ML-r2SCAN predicts that an amorphous SiO$_2$/HfO$_2$ stack with an oxide layer whose cations are 75% boron and 25% praseodymium (remark: a learned potential made the glass; this method failed a lab check; the HfO2 is largely crystalline) has a shift in threshold voltage of -0.33 V.
ML-r2SCAN with HSE06 band edges gives a Cd interstitial (Cd$_\text{i}$) in CdY$_2$O$_4$ (space group No. 227) (in the growth that favours it most) (remark: further charges may be stable) a ΔH$_f$ (E$_F$ = E$_{VBM}$ + E$_g$/2) of 0.6 eV.
ML-r2SCAN predicts that the (11-22) surface of Nb5Si3B (space group P63/mcm) has a work function Φ of 4.2 eV.
an ML model of a dielectric-dependent hybrid with spin–orbit coupling gives the β-Al$_{1.25}$Ga$_{0.75}$O$_3$–β-In$_{0.25}$Ga$_{1.75}$O$_3$ heterointerface on a (010) β-Al$_{0.75}$In$_{0.25}$GaO$_3$ substrate (remark: this method failed a lab check) a conduction band offset (second layer relative to the first layer) of -1.5 eV.